Estimated by a model fitted to DFT

According to ML-predicted r2SCAN+rVV10, P63/mmc Zn(0001)/I4/mmm Sr3Ti2O7(001) (remark: this method failed a lab check: work of separation) has a work of separation W_sep of 0.8 J/m^2.
At the ML-predicted r2SCAN+rVV10 level, Pm-3m PrHg(110)/Pnma Co2Si(100) shows a work of separation W_sep of 3.6 J/m^2.
According to ML-predicted r2SCAN+rVV10, Pnma Nb2C(100)/P-421m BaS3(101) (remark: this method failed a lab check: work of separation) has a work of separation W_sep of 3.2 J/m^2.
At the ML-predicted r2SCAN+rVV10 level, P63/mmc Ru(0001)/P-3m1 AgScSe2(10-10) (remark: this method failed a lab check: work of separation) shows a work of separation W_sep of 2.1 J/m^2.
At the ML-predicted r2SCAN+rVV10 level, P4/mmm NbIr(100)/F-43m ZnSe(100) (remark: this method failed a lab check: work of separation) shows a work of separation W_sep of 2.3 J/m^2.
According to ML-predicted r2SCAN+rVV10, P6/mmm AlB2(0001)/Cmce Ga(001) has a work of separation W_sep of 1.4 J/m^2.
At the ML-predicted r2SCAN+rVV10 level, P63/mcm Zr5Al3C(0001)/R-3m GeSb2Te4(0001) (remark: this method failed a lab check: work of separation) shows a work of separation W_sep of 2.1 J/m^2.
At the ML-predicted r2SCAN+rVV10 level, Fm-3m Ir(111)/R-3m Ba3V2O8(0001) (remark: this method failed a lab check: work of separation) shows a work of separation W_sep of 0.6 J/m^2.
According to ML-predicted r2SCAN+rVV10, Fm-3m Ar(100) on P-1 HfZrO4(101) [baddeleyite (-101)] has a work of separation W_sep of 0.2 J/m^2.
According to ML-predicted r2SCAN+rVV10, P4/mbm Nb3B2(100)/Fm-3m NdTe(100) has a work of separation W_sep of 2.3 J/m^2.
According to ML-predicted r2SCAN+rVV10, P-3m1 Sc2C(0001)/Pnma TlAgTe(001) (remark: this method failed a lab check: work of separation) has a work of separation W_sep of 1.9 J/m^2.
At the ML-predicted r2SCAN+rVV10 level, P42/mnm IrO2(100)/P42/m PdS(110) (remark: this method failed a lab check: work of separation) shows a work of separation W_sep of 1.7 J/m^2.